Learned estimates of DFT results.

At the ML-hybrid DFT (HSE06) level, HgK₂Cl₂F₂ in P1̄ shows a predicted band gap of 4.15 eV.
According to ML-hybrid DFT (HSE06), AuMgYGe in Pmmm has a predicted band gap of 0.00 eV.
According to ML-hybrid DFT (HSE06), Al₃MgLiSi₉O₂₄ in R3 has a predicted band gap of 6.81 eV.
At the ML-hybrid DFT (HSE06) level, Fe₃Sr₂O₈ in P1̄ shows a predicted band gap of 2.12 eV.
At the ML-hybrid DFT (HSE06) level, Fe₂B₂MoWO₁₂ in C2 shows a predicted band gap of 3.38 eV.
At the ML-hybrid DFT (HSE06) level, ZrSi2N4 in P-3m1 shows a predicted band gap of 2.23 eV.
According to ML-hybrid DFT (HSE06), Sr₂Rb₃F₈ in R3̄m has a predicted band gap of 0.00 eV.
At the ML-HSE06+D3 level, CdSn₇Te₈C₈N₈F₈ in Cm shows a predicted band gap of 1.76 eV.
At the ML-GW (G0W0@HSE06) level, CdMgSb₂ in P2₁2₁2₁ shows a predicted band gap of 1.06 eV.
At the ML-hybrid DFT (HSE06) level, NpRhCd₂O₆ in P2₁ shows a predicted band gap of 2.15 eV.
At the ML-hybrid DFT (HSE06) level, GaScNa₄Te₂O₈F₆ in P6₃/mmc shows a predicted band gap of 4.76 eV.
At the ML-hybrid DFT (HSE06) level, Na₂KP in Pmmn shows a predicted band gap of 0.94 eV.
According to ML-hybrid DFT (HSE06), Ba5O2(AsO4)2 in P4212 has a predicted band gap of 3.88 eV.
According to ML-hybrid DFT (HSE06), Sr3Bi8ZnO24 in P-31m has a predicted band gap of 2.29 eV.
According to ML-hybrid DFT (HSE06), MnCdLa₂O₆ in C2/m has a predicted band gap of 3.54 eV.
According to ML-G0W0 with spin-orbit coupling, Be2ZnWO6 in P21/c has a predicted band gap of 4.75 eV.
At the ML-hybrid DFT (HSE06) level, HfBa₃S₅ in P3₁21 shows a predicted band gap of 2.48 eV.
According to ML-hybrid DFT (HSE06), Bi(TeO3)Cl in Pnma has a predicted band gap of 4.50 eV.
According to ML-hybrid DFT (HSE06), Bi₄Cs₆O₉ in P1̄ has a predicted band gap of 3.52 eV.
According to ML-hybrid DFT (HSE06), VGd₂O₅ in Pna2₁ has a predicted band gap of 2.71 eV.
According to ML-hybrid DFT (HSE06), Bi₂Cs₃P₃S₁₂ in R3 has a predicted band gap of 2.92 eV.
At the ML-hybrid DFT (HSE06) level, Ga₂MgTe₄ in Pc shows a predicted band gap of 1.90 eV.
According to ML-hybrid DFT (HSE06), GaKI₂Br₂ in P1 has a predicted band gap of 4.06 eV.
According to ML-hybrid DFT (HSE06), InNF₆ in Pa3̄ has a predicted band gap of 5.83 eV.